Predictions of a model fitted to DFT for known or invented materials (not first-principles results)

Tl2InGaBr4 (P2/m) | ML-r2SCAN+rVV10 shifted to the HSE06 gap | theoretical maximum power conversion efficiency of a 0.5 μm thick solar cell from direct absorption: 21 %
NaCs2SbCl6 (P21/c) | ML-r2SCAN+rVV10 shifted to the HSE06 gap | direct absorption onset at α = 10 μm⁻¹: 4.3 eV